hexagonal Mn$_3$SSe$_2$ (No. 194) by ML-r2SCAN+rVV10 => distance to the next valence band 0.009 eV
hexagonal ordered Cs$_3$Sb$_{0.5}$P$_{0.5}$ (No. 187) by ML-r2SCAN+rVV10 => distance to the next valence band 0.015 eV
triclinic ClH$_3$O$_3$Zn$_2$ (No. 2) by ML-r2SCAN meta-GGA => distance to the next valence band 0.024 eV
triclinic Bi$_2$K$_2$LaRb$_2$S$_8$Y (No. 1) by ML-r2SCAN+rVV10 => distance to the next valence band 0.248 eV
monoclinic Cd$_3$S$_7$SnSr$_2$Zn (No. 4) by ML-r2SCAN+rVV10 => distance to the next valence band 0.379 eV
tetragonal BeCdTe$_2$ (No. 92) by ML-r2SCAN+rVV10 => distance to the next valence band 0.004 eV
Ga(SO4)(OH) (C2/c) by ML-r2SCAN meta-GGA => distance to the next valence band 0.154 eV
triclinic C$_{14}$H$_{15}$CrBCl$_4$NO$_2$ (No. 2) by ML-r2SCAN+rVV10 => distance to the next valence band 0.029 eV
monoclinic Ba$_3$Ca$_2$SrTe$_6$ (No. 12) by ML-r2SCAN+rVV10 => distance to the next valence band 0.001 eV
rhombohedral Br$_6$KLaNa$_2$ (No. 146) by ML-r2SCAN+rVV10 => distance to the next valence band 0.000 eV
orthorhombic C$_3$N$_7$O$_3$Rb (No. 29) by ML-r2SCAN meta-GGA => distance to the next valence band 0.000 eV
C14H11FO2 (Ibam) by ML-r2SCAN+rVV10 => distance to the next valence band 0.003 eV
CsK2Ra2Ca3F13 (R32) by ML-r2SCAN meta-GGA => distance to the next valence band 0.002 eV
tetragonal ordered Ba$_{0.5}$Ca$_{0.5}$WO$_4$ (No. 119) by ML-r2SCAN meta-GGA => distance to the next valence band 0.006 eV
tetragonal ordered Mg$_{0.4}$Hg$_{0.2}$Zn$_{0.4}$Se (No. 119) by ML-r2SCAN meta-GGA => distance to the next valence band 0.000 eV
monoclinic Br$_3$Dy$_3$I$_{10}$In$_4$Se (No. 4) by ML-r2SCAN+rVV10 => distance to the next valence band 0.074 eV